Rough figures, taken from calculations and perturbed at random.

We report the approximate r²SCAN (VASP, unrelaxed) electron injection barrier shift for B for Si in plane 3 (site 2, with 2 Ge and 2 Si as neighbours) at a contact of amorphous Ti0.62(Si,Ge)0.38 on Si0.5Ge0.5, sample 1 as about 0.3 eV.
For a system consisting of migration of the Cl_O–V_O pair in rutile stannic oxide (q = +3), the approximate r²SCAN ΔEm for 3D migration is about 1.86 eV.
Modelling diffusion of interstitial copper in fluorite-type calcium fluoride (q = +2, unpaired electrons: 1) with approximate r²SCAN, one finds that the ΔEm for 3D migration is about 2.52 eV.
The segregation energy from bulk Si₀.₅Ge₀.₅ obtained with approximate r²SCAN for Al in place of Ge or Si at the interface of Si0.5Ge0.5 on Si(001) (1.69×10¹⁴ per cm²) (remark: the alloy is an ordered stand-in) is about 0.02 eV.
